Estimates, from a fitted model

ML-estimated bandgap [electron volts]:
SmGeAsO | 0.98
K2Mo2Te2O11 | 3.50
PrBiAs2O8 | 3.64
ZnIn2O4 (I-4) | 3.02
S0.02Se0.98 | 1.93
Ba2MgSi2S6O (P-421m) | 4.31
Cs2Sn0.93In0.06I5.94 | 1.23
In1.99Au0.01Se2.99 | 1.69
Cs0.4Rb1.6SnGeBr6 | 2.13
CsP4S12Sm | 2.85
K12Si3As4Se18 | 2.06
KYbCdS3 (Cmcm) | 2.54
K2Rb2AgBi9Se16 | 0.65
PrIn2.9Er0.1S6 | 1.16
Ca2Co(SeO3)3 | 3.69
Mn0.08Co0.92S (F-43m) | 0.69
Fe2Nb6O19 | 2.15
Rb2ZrO4Br2 | 3.92
In0.21Ga1.79HgSe4 | 1.89
Sn0.29TePb0.71 | 0.11
Ba2EuP2 | 0.95
Y0.4Tb3.6GaSbS9 | 2.18
Ba0.6Sr1.4ZnWO6 | 3.61
In1.668Ga0.417S3 | 2.37